Calculated results with some random noise added

## monoclinic HfO2, Sn_Hf-Li_i pair
approximate HSE06 results
binding energy in the neutral charge state: 1.61 eV